Q: What does ML-r2SCAN give for V4Co9Si3SbSe23 (space group Pnma)?
A: The predicted energy gap is 0.17 eV.

Q: What does ML-LDA give for Co3CuSi8 (space group Pm-3m)?
A: The predicted energy gap is 0.00 eV.